Crystal, Method, Remark, Electron barrier [eV]
Rh2Sn–SiGe(100) interface, ML-r2SCAN with HSE06 band edges, this method failed a lab check, 0.78
trigonal Ti3O(0001)/cubic GaP(100) contact, ML-r2SCAN+rVV10 with HSE06 band edges, this method failed a lab check, 1.44